These calculated values have been blurred a little, so none is exact.

Note that the approximate HSE06 hybrid DFT energy difference ΔE for Si-site substitution in bulk-like Si, measured from the main interface site for a substitutional Te impurity (Ge or Si site) at the Si0.5Ge0.5-on-Si(001) interface (impurity sheet density 1.69×10¹⁴ cm⁻²) (remark: the alloy is an ordered stand-in) is about 0.00 eV.
Note that the approximate HSE06 hybrid DFT Em along [0 0 1] for interstitial Ga (Ga_i) diffusion in orthorhombic N2OSi2 (q = +1) is about 1.0 eV.
Going by approximate r2SCAN meta-GGA, the Em along [0 0 1] for interstitial Ga (Ga_i) diffusion in rutile O2Sn (q = +3) should be 0.15 eV.
For reference, the approximate r2SCAN meta-GGA single-vacancy formation energy for Nb migration by the vacancy mechanism in Cu (Fm-3m, fcc, on Cu's site, paired with a vacancy of Cu) is 1.56 eV.
